1. MgAg2SiTe3S (space group No. 8): ML-DD-r2SCANH with spin-orbit coupling estimated band gap 1.65 eV